At the ML-r2SCAN+rVV10 level, a (01-18)-oriented TlRb₃I₄ surface in R-3m, No. 166 shows an IP of 5.50 eV.